Properties predicted by machine learning (not first-principles results)

* Ce(001) on top of Sr-terminated orthorhombic perovskite-structured SrHfO3(101): ML-r2SCAN+rVV10 with HSE06 band edges electron barrier 1.2 eV